Estimated by a model fitted to DFT

According to ML-HSE06, the (P$_\text{Ti}$ + S$_\text{O}$) complex in tetragonal SrTiO$_{3}$ (No. 140) has a pairing energy (neutral defects, positive if bound) of 0.47 eV. At the surrogate HSE06 level, the (Ba$_\text{Sn}$ + Zn$_\text{Sn}$) complex in cassiterite (SnO$_{2}$) (remark: shallow levels aren't counted) shows a triple acceptor level (-2/-3) above E$_{v}$ of 2.11 eV. At the ML-estimated r²SCAN level, La$_\text{i}$ migration in tetragonal ZrO$_{2}$ (No. 137) (charge state +3) shows a migration barrier of 1.92 eV. According to ML-HSE06, Fe on Al's site next to interstitial O in α-Al2O3 (R-3c) has a pairing energy (Fe$_\text{Al}^{×}$ + O$_\text{i}^{×}$ ⇌ (Fe$_\text{Al}$-O$_\text{i}$)$^{×}$, positive if bound) of 0.47 eV. According to estimated HSE06, Ge on Ti's site next to a vacancy of O in anatase TiO2 (I41/amd) has a pairing energy (neutral defects, positive if bound) of 0.21 eV. At the ML-HSE06 level, the (Cu$_\text{Zn}$ + Co$_\text{i}$) complex in zinc oxide ZnO shows a pairing energy (Cu$_\text{Zn}^{×}$ + Co$_\text{i}^{•}$ ⇌ (Cu$_\text{Zn}$-Co$_\text{i}$)$^{•}$, positive if bound) of 0.52 eV. According to ML-HSE06, the (Mg$_\text{Ga}$ + Y$_\text{Ga}$) complex in gallium nitride GaN has a pairing energy (Mg$_\text{Ga}^{×}$ + Y$_\text{Ga}^{×}$ ⇌ (Mg$_\text{Ga}$-Y$_\text{Ga}$)$^{×}$, positive if bound) of 0.08 eV. At the surrogate r²SCAN level, In$_\text{i}$ migration in polar orthorhombic HfO$_{2}$ (No. 29) (charge state +1) shows a migration barrier of 1.64 eV. According to ML-estimated HSE06, the (Mo$_\text{Al}$ + Zr$_\text{Al}$) complex in aluminum nitride AlN has a pairing energy (Mo$_\text{Al}^{×}$ + Zr$_\text{Al}^{•}$ ⇌ (Mo$_\text{Al}$-Zr$_\text{Al}$)$^{•}$, positive if bound) of 0.38 eV. At the estimated HSE06 level, a Zn-for-Si substitution neighboring a vanadium interstitial defect in sinoite (Si$_{2}$N$_{2}$O) shows a pairing energy (Zn$_\text{Si}$′′ + vanadium$_\text{i}^{••}$ ⇌ (Zn$_\text{Si}$-vanadium$_\text{i}$)$^{×}$, positive if bound) of 3.3 eV. According to ML-predicted HSE06, a substitutional Te atom neighboring a vanadium interstitial defect in Si (remark: shallow levels aren't counted) has a double donor level (+2/+1) below E$_{c}$ of 0.84 eV. At the ML-estimated HSE06 level, the (H$_\text{i}$ + Ni$_\text{i}$) complex in hexagonal GeO$_{2}$ shows a pairing energy (neutral defects, positive if bound) of 0.45 eV. According to ML-estimated HSE06, the (F$_\text{O}$ + Mn$_\text{La}$) complex in hexagonal La$_{2}$O$_{3}$ (No. 164) has a pairing energy (F$_\text{O}^{•}$ + Mn$_\text{La}^{•}$ ⇌ (F$_\text{O}$-Mn$_\text{La}$)$^{••}$, positive if bound) of 0.11 eV. At the ML-HSE06 level, the (C$_\text{i}$ + Mn$_\text{i}$) complex in Ge shows a pairing energy (Fermi level in the middle of the gap, positive if bound) of 1.74 eV. According to ML-estimated HSE06, the (P$_\text{C}$ + Se$_\text{C}$) complex in cubic C (No. 227) (remark: shallow levels aren't counted) has a double acceptor level (-1/-2) above E$_{v}$ of 5.3 eV. At the ML-estimated r²SCAN level, He$_\text{i}$ migration in 4H-SiC (No. 186) (charge state +2) shows a migration barrier of 2.18 eV. At the surrogate HSE06 level, the (C$_\text{i}$ + Li$_\text{i}$) complex in monoclinic hafnium zirconium oxide HfZrO$_{4}$ (No. 7) (ordered alloy phase) shows a pairing energy (C$_\text{i}$′′ + Li$_\text{i}^{×}$ ⇌ (C$_\text{i}$-Li$_\text{i}$)′′, positive if bound) of 0.63 eV. According to surrogate HSE06, the (Ga$_\text{Se}$ + N$_\text{Se}$) complex in 2H-WSe$_{2}$ (remark: shallow levels aren't counted) has an acceptor level (0/-1) above E$_{v}$ of 0.81 eV. According to estimated HSE06, As on O's site next to Sb on Mg's site in MgO (Fm-3m) has a pairing energy (As$_\text{O}^{•}$ + Sb$_\text{Mg}^{•••}$ ⇌ (As$_\text{O}$-Sb$_\text{Mg}$)$^{••••}$, positive if bound) of -0.5 eV. At the ML-r²SCAN level, vanadium migration by the interstitial mechanism in InP (F-43m) (zinc-blende, charge +2) shows a migration barrier of 1.4 eV. According to ML-predicted HSE06, the (In$_\text{Ga}$ + Si$_\text{As}$) complex in gallium arsenide GaAs has a pairing energy (neutral defects, positive if bound) of -0.04 eV. According to ML-predicted HSE06, the (Be$_\text{Hf}$ + Cd$_\text{Hf}$) complex in zircon-type HfSiO$_{4}$ has a pairing energy (Fermi level in the middle of the gap, positive if bound) of -1.01 eV. According to ML-r²SCAN, O migration by the vacancy mechanism in AlAs (F-43m) (zinc-blende, on As's site, paired with a vacancy of As, charge -2) has a migration barrier of 2.73 eV. At the ML-predicted HSE06 level, the (Cu$_\text{i}$ + O$_\text{i}$) complex in bixbyite In$_{2}$O$_{3}$ (remark: shallow levels aren't counted) shows a donor level (+1/0) above E$_{v}$ of 1.83 eV. At the estimated HSE06 level, Mg on Ga's site next to Sr on Ga's site in beta-Ga2O3 (C2/m) (remark: shallow levels aren't counted) shows a double acceptor level (-1/-2) below E$_{c}$ of 2.64 eV. According to estimated r²SCAN, Al$_\text{i}$ migration in bulk 2H-MoS$_{2}$ (No. 194) (charge state +3) has a migration barrier of 1.21 eV. According to estimated HSE06, interstitial vanadium diffusion in garnet Y$_{3}$Al$_{5}$O$_{12}$ (No. 230) (charge state 0) has a migration barrier of 0.72 eV. At the ML-HSE06 level, Zr on B's site next to interstitial Co in h-BN (P63/mmc) shows a pairing energy (neutral defects, positive if bound) of 2.57 eV. According to ML-predicted HSE06, the (Fe$_\text{Ga}$ + Nb$_\text{Ga}$) complex in gallium antimonide GaSb has a pairing energy (Fe$_\text{Ga}$′ + Nb$_\text{Ga}^{×}$ + h⁺ ⇌ (Fe$_\text{Ga}$-Nb$_\text{Ga}$)$^{×}$, positive if bound) of 0.05 eV. According to ML-estimated HSE06, Sn on Ge's site next to a vacancy of Si in zinc-blende SiGe (F-43m) (an ordered alloy) (remark: shallow levels aren't counted) has a donor level (+1/0) above E$_{v}$ of 0.07 eV. According to ML-HSE06, Pd$_\text{i}$ migration in zinc blende BAs (No. 216) (charge state +2) has a migration barrier of 1.61 eV. According to surrogate r²SCAN, Hf$_\text{i}$ migration in zinc blende ZnS (No. 216) (charge state +2) has a migration barrier of 1.41 eV.